Estimates, from a fitted model

Columns: ML-estimated a-axis length [Å]; ML-estimated Debye θ [kelvins]
Na0.5Li0.5Sn2As2 (space group R-3m): 4.058 214
Nb3S4 (space group P63/m): 9.62 347
LiIn2Se3Br (space group Fd-3m): 10.01 186
Rb6SrO4 (space group P63mc): 7.92 198
BiMo6Se8 (space group R-3): 10.01 193
FeNbCd2O6 (space group R3c): 5.331 419
Re0.75Ni0.25 (space group P63/mmc): 3.240 420
V0.87Co0.8Ni0.2Sb (space group F-43m): 7.08 351
Dy6Cd(SiS7)2 (space group P63): 9.93 293
MgPtO2 (space group R-3m): 3.044 441
K6Sr4Na12S13 (space group Im-3): 6.021 301
Al2Au0.75Pt0.25 (space group Fm-3m): 6.33 302
Ga1.96Sn0.04S3 (space group Ia-3): 8.67 300
TbGe2Ag2 (space group I4/mmm): 4.200 277
TmCuSb (space group F-43m): 5.055 283
OsSe6Zn2 (space group Fm-3m): 6.61 219
LaPPd (space group P63/mmc): 4.210 280
Eu26Ru8In9 (space group P4/mbm): 10.29 159
Ba2MgMoS6 (space group Fm-3m): 10.08 286
Ni0.12Cu0.48Mg0.38Mn0.02CO3 (space group R-3c): 5.279 538
Er3InSe (space group Pm-3m): 4.921 226
Ti2MoPb3O9 (space group I4/m): 4.644 295
CoP2.8As0.2 (space group Im-3): 8.05 625
Fe0.4Zn0.6O (space group Fm-3m): 4.091 435
KCo2Ti2W2O5 (space group P4/mmm): 4.307 375
CsRb2ScF6 (space group Fm-3m): 8.78 242
FeSi6Ni6 (space group P6/mmm): 5.474 483
Pt0.289Fe2.5726Cr0.1354O4 (space group Fd-3m): 8.09 497
SmGe12Au4 (space group Im-3): 8.40 214
Al0.6Cr0.4Ga2 (space group P6/mmm): 6.98 305
F6FeK2Na (space group R-3m): 7.37 380
K2CsAlH6 (space group Fm-3m): 8.45 293